Surrogate-model predictions for possibly hypothetical materials:

| Crystal | Space group | System | Functional | Remark | Result |
|---|---|---|---|---|---|
| R-3m NaN3(01-12) on C2/c Ta2O5(100) | - | - | ML-r²SCAN+rVV10 with HSE06 band edges | - | VBO (NaN3 − Ta2O5) 1.3 eV |
| monoclinic LaSc6S8 | C2/m | neutral Sc vacancy, at the Sc-rich extreme | ML-DFT-r2SCAN | - | E_form 1.3 eV |
| NaGe | P21/c | Pm on Na's site | an ML model of the study of a defect (r²SCAN, against HSE06's band edges) | further charges may be stable | formation energy of the defect with the Fermi level at mid-gap, under growth conditions that favour it 1.5 eV |
| orthorhombic SrLaAuSe3 | Cmcm | - | ML-HSE06+D3 | - | estimated band gap E_g 2.1 eV |
| cubic Hf2NbIn | Fm-3m | - | ML-DFT-r2SCAN | - | estimated band gap E_g 0.0 eV |
| bilayer BaF(OH) | - | - | ML-r²SCAN+rVV10 | this method failed a lab check | W_sep 0.50 J/m2 |
| Zn2SiO4 | Pnma | interstitial Si | ML-r²SCAN with HSE06 band edges | further charges may be stable | (0/1+) charge transition level above the VBM 4.2 eV |
| Sc8Sb7ClO24 | R-3 | - | ML-DFT-HSE06 | - | clamped-ion dielectric permittivity ε(∞) 4.2 |
| (110) cubic ScPtZnAl surface | F-43m | - | ML-DFT (LDA) | - | γ_surf 1.6 J/m2 |
| bilayer CoC2N2Se2 | - | - | ML-r²SCAN+rVV10 | this method failed a lab check | W_sep 0.23 J/m2 |
| trigonal Fr3NaBe2F8 | P-3m1 | - | ML-DFT-r2SCAN | - | m_e* 0.4 m₀ |
| K0.5Ag0.5Nb0.75Sb0.25O3–NaNbO3 heterointerface, pseudomorphic on SrTiO3(001) | - | - | an ML model of a dielectric-dependent hybrid+SOC | this method failed a lab check | CBO (NaNbO3 − K0.5Ag0.5Nb0.75Sb0.25O3) 0.2 eV |
| triclinic NiLaGaO4 | P-1 | - | ML-DFT-r2SCAN | - | m_e* 0.8 m₀ |
| Mo | - | dilute-limit Te incorporation | ML-DFT-r2SCAN | - | enthalpy of solution from the pure element 1.6 eV |
| Zr2V12C3N2 | P42/mmc | - | ML-DFT-r2SCAN | - | ω_p 2.5 eV |
| hexagonal LaSi2 | P6/mmm | paired Si-on-La and La-on-Si antisites, charge: 0 | ML-DFT-r2SCAN | - | close anti-site pair energy 4.7 eV |
| trigonal BiZrMoO6 | P-31c | - | ML-r²SCAN+U | - | effective mass of holes 1.3 m₀ |
| 1L antimonene in contact with Cu(100) | - | - | ML-r²SCAN+rVV10 with HSE06 band edges | this method failed a lab check | Φ_Bn 0.7 eV |
| amorphous Si64B36 oxynitride with 41% N | - | - | ML-r²SCAN with HSE06's shift | a learned potential made the glass; this method failed a lab check | estimated Tauc gap energy E_T 5.2 eV |
| trigonal AgSnVF6 | P-31c | - | ML-DFT-HSE06 | - | formation enthalpy -2.5 eV/atom |
| hexagonal GaN(10-10) with a rhombohedral BaSiF6(10-10) overlayer | - | - | ML-r²SCAN+rVV10 | this method failed a lab check | ideal work of separation 0.6 J/m2 |
| K2SrS2O8·2H2O | P-1 | at 300 K | ML-DFT-r2SCAN | - | lattice thermal conductivity κ_l in the absence of isotopic disorder 1.1 W/mK |
| FePtSe2 | P-4m2 | - | ML-DFT-r2SCAN | - | formation enthalpy -0.2 eV/atom |
| KGaF4 | C2/c | - | ML-DFT-r2SCAN | - | m_e* 0.6 m₀ |